{"formula": "Y4MgNiGe4", "sg": "Imm2", "case": "(110) surface", "xc": "ML-DFT (r2SCAN)", "work function [eV]": 3.53}
{"formula": "Ca3Si9B36Be", "sg": "R3m", "case": "at 300 kelvin", "xc": "ML-DFT (r2SCAN)", "isotopically pure lattice thermal conductivity [W/(m K)]": 30.8}
{"formula": "InAlAs (In fraction 0.0625)/Al0.75Ga0.25P0.6875Sb0.3125 grown on GaAs(001)", "xc": "ML-HSE06+SOC", "remark": "this method failed a lab check", "electron barrier from the first layer into the second [eV]": -0.06}
{"formula": "Al0.6875Ga0.3125P/Al0.875Ga0.125P on AlP(001)", "xc": "ML-HSE06+SOC", "remark": "this method failed a lab check", "hole barrier from the first layer into the second [eV]": 0.12}
{"formula": "Cs4Rb2NiAs2P6", "sg": "Fmmm", "xc": "ML-hybrid DFT (HSE06)", "electronic permittivity": 4.78}
{"formula": "La2Se", "sg": "C2/m", "xc": "ML-vdW-DF3-opt2", "formation energy [eV per atom]": -1.33}
{"formula": "NiSe2", "sg": "Fm-3m", "case": "(210) surface", "xc": "an ML model of the study of adsorption in HSE06+D4 (starting from r2SCAN's structures)", "adsorption energy of H by HSE06+D4 [eV]": 0.00}
{"formula": "IrGa on c-BN(110)", "xc": "ML-r2SCAN with HSE06 band edges", "remark": "this method failed a lab check", "electron barrier [eV]": 2.85}
{"formula": "La2Y3GeO2", "sg": "P4/nmm", "xc": "ML-r2SCAN+rVV10", "bulk modulus [GPa]": 84}
{"formula": "Y3ScMnAl8Fe2", "sg": "P1", "xc": "ML-DFT (r2SCAN)", "plasma frequency [eV]": 1.82}
{"formula": "CsRhTe2", "sg": "P63/mmc", "xc": "ML-r2SCAN and r2SCAN+rVV10", "static dielectric constant": 14.1}
{"formula": "Mg2Si5O12", "sg": "C222", "xc": "ML-DD-r2SCANH with spin-orbit coupling", "estimated band gap [eV]": 9.64}
{"formula": "P4/nmm Ba2OTe(001) on I4/mmm Gd2BiO2(101), fit 2", "xc": "ML-r2SCAN+rVV10", "remark": "this method failed a lab check", "work of separation [J/m²]": 0.67}
{"formula": "O12H10CuIN6", "sg": "P2", "xc": "ML-r2SCAN+rVV10", "formation energy [eV per atom]": -0.54}
{"formula": "ZrO2", "sg": "P21/c", "case": "F on O's site", "xc": "ML-hybrid DFT (HSE06)", "remark": "further charges may be stable", "transition level above valence band (+1/0) [eV]": 5.02}
{"formula": "Ti2Pd3 on Si(110), with P segregated at the interface", "xc": "ML-r2SCAN with HSE06 band edges", "remark": "this method failed a lab check", "electron barrier [eV]": 0.46}
{"formula": "Fe4SnSb", "sg": "P-62m", "xc": "ML-DFT (r2SCAN)", "remark": "without LO-TO splitting", "highest zone-center phonon [cm⁻¹]": 288}
{"formula": "Zn2TeO4F2", "sg": "P42/mnm", "xc": "ML-hybrid DFT (HSE06)", "electronic permittivity": 3.21}
{"formula": "Mo with Cl in solid solution (600 K)", "xc": "ML-DFT (r2SCAN)", "free energy of segregation to grain boundaries [eV]": -2.25}
{"formula": "ZnSc2O4", "sg": "P21/m", "xc": "ML-B3LYP", "estimated band gap [eV]": 5.02}
{"formula": "CrTaO4", "sg": "Imma", "xc": "ML-r2SCAN+U", "electron effective mass [electron masses]": 0.95}
{"formula": "Er4CoOs3C8", "sg": "P3m1", "xc": "ML-DFT (r2SCAN)", "phonon-limited resistivity at 300 K [μΩ cm]": 135}
{"formula": "HfNi2Si2 on H-terminated diamond(111)", "xc": "ML-DFT (r2SCAN)", "interface energy [J/m²]": 0.90}
{"formula": "Sr2ZnSb3", "sg": "I4/mcm", "xc": "ML-r2SCAN+rVV10", "plasma frequency [eV]": 3.53}